Surrogate-model predictions:

When a neutral cobalt-site vacancy (V_Co) in Co21Cu6Al23Si4 in P-43m, No. 215 (in the cobalt-rich limit) is calculated with ML-r2SCAN, the formation enthalpy is 0.2 eV.